Surrogate-model predictions

monoclinic HfO2 (P21/c), Re_Hf-Mn_i pair
functional: ML-estimated HSE06
reaction energy gain for Re_Hf(0) + Mn_i(0) → Re_Hf–Mn_i(0): 0.78 eV

wurtzite GaN, nearest-neighbour pair of a single Cu interstitial and a single O atom replacing N
functional: estimated HSE06
neutral complex dissociation energy: 1.18 eV

4H-SiC (P63mc), single N interstitial and Pd at a site normally held by Si on neighbouring sites
functional: ML-predicted HSE06
association energy for Pd_Si(-1) + N_i(-1) → Pd_Si–N_i(-2): 0.68 eV